Calculated results with some random noise added

According to approximate HSE06, La on Hf's site next to Lu on Hf's site in monoclinic HfO2 [P21/c] (remark: the host may rearrange around La_Hf–Lu_Hf(0)) has a binding energy of the complex (neutral pair from neutral constituents, isolated defects minus complex) of 0.94 eV.
At the approximate HSE06 level, the (H$_\text{i}$–C$_\text{O}$) defect complex in ZrHfO$_4$ [No. 7] (atomically ordered alloy) shows a charge-state transition level (+5/+3) referenced to the VBM of 2.4 eV.